Cd<sub>2</sub>ZnTe<sub>3</sub> [#9], Li<sub>Zn</sub> defect, in the growth regime where the defect forms most readily; ML-r²SCAN+rVV10 with HSE06 band edges (remark: further charges may be stable); defect formation energy with E<sub>F</sub> halfway between the VBM and CBM: 0.06 eV
SbInO<sub>3</sub> [#14], Sb<sub>In</sub> defect, in the growth regime where the defect forms most readily; ML-r²SCAN+rVV10 with HSE06 band edges (remark: further charges may be stable); defect formation energy with E<sub>F</sub> halfway between the VBM and CBM: 0.84 eV
ThSnTe<sub>3</sub> [#62], Cl<sub>i</sub> defect; an ML model of the study of a defect (r²SCAN+rVV10, against HSE06's band edges) (remark: further charges may be stable); ΔE<sub>f</sub> of the defect at midgap under optimal growth conditions for its formation: 1.49 eV
CuBS2 [I-42d], B on Cu's site, in the growth that favours it most; ML-r²SCAN+rVV10 with HSE06 band edges (remark: further charges may be stable); defect formation energy with E<sub>F</sub> halfway between the VBM and CBM: 3.16 eV
Sc<sub>2</sub>SiSe<sub>5</sub> [#12], Se<sub>i</sub> defect, in the growth regime where the defect forms most readily; ML-r²SCAN+rVV10 with HSE06 band edges (remark: further charges may be stable); defect formation energy with E<sub>F</sub> halfway between the VBM and CBM: 1.09 eV
SrH2P2O7 [C2/c], O vacancy, in the growth that favours it most; ML-r²SCAN with HSE06 band edges (remark: further charges may be stable); defect formation energy with E<sub>F</sub> halfway between the VBM and CBM: 2.04 eV
ScSiSe3 [R-3], Br on Se's site, in the growth that favours it most; ML-r²SCAN+rVV10 with HSE06 band edges (remark: further charges may be stable); defect formation energy with E<sub>F</sub> halfway between the VBM and CBM: 0.56 eV
Cs4FeGe4S11 [I222], interstitial S, in the growth that favours it most; ML-r²SCAN+rVV10 with HSE06 band edges (remark: further charges may be stable); defect formation energy with E<sub>F</sub> halfway between the VBM and CBM: 0.73 eV